## MnAlB3O7 (Cmme, no. 67)
ML-HSE06 results
optical dielectric constant: 3.10

## TmOCl (P4/nmm), temperature: 300
ML-r2SCAN+D4 results
directionally averaged lattice thermal conductivity κl at 300 K for a monoisotopic composition (Peierls–Boltzmann equation, r2SCAN): 5.7 W/(m·K)

## Zr(C2O4)(OH)2 (C2/c, no. 15)
ML-r2SCAN results
enthalpy of formation: -1.81 eV atom⁻¹

## Ti9Ta7N24 (R-3, no. 148), (0001) face
ML-r2SCAN results
workfunction: 6.04 eV